Machine-learning estimates, not calculations

pyrite-type PdSb2(111)/cubic LaZn(111) interface
functional: ML-r2SCAN+rVV10
work of separation: 2.95 J m⁻²

WC-type ZrTe(10-11)/bcc W(100) interface
functional: ML-r2SCAN+rVV10
work of separation: 3.41 J m⁻²

hexagonal Sr(10-11)/γ′-Cu3Al(001) interface
functional: ML-r2SCAN+rVV10
work of separation: 2.01 J m⁻²

Pb(001) on NbB(111) (CrB structure)
functional: ML-r2SCAN+rVV10
remark: this method has passed no lab check, and failed one on pairs that react
work of separation: 1.8 J m⁻²

cubic YSb(100)/cubic ZnSe2(110) interface
functional: ML-r2SCAN+rVV10
remark: this method failed a lab check: work of separation
work of separation: 0.94 J m⁻²

cubic YIr2(111)/cubic YB12(111) interface
functional: ML-r2SCAN+rVV10
work of separation: 5.59 J m⁻²

P6/mmm LaZn5(10-10) on Fm-3m ZrN(100)
functional: ML-r2SCAN+rVV10
work of separation: 1.83 J m⁻²

cubic ScPd3(111)/orthorhombic BeSiN2(100) interface
functional: ML-r2SCAN+rVV10
remark: this method failed a lab check: work of separation
work of separation: 2.97 J m⁻²